Machine-learning estimates, not calculations

{"formula": "polar orthorhombic HfO₂", "sg": "#29", "case": "C_{Hf}–Niᵢ center", "xc": "ML-estimated HSE06", "remark": "shallow levels aren't counted", "trap depth Ec − Et (5+/4+) [eV]": 5.59}
{"formula": "baddeleyite (ZrO₂)", "case": "As_{Zr}–Ba_{Zr} center", "xc": "surrogate HSE06", "remark": "shallow levels aren't counted", "trap depth Ec − Et (3-/5-) [eV]": 0.19}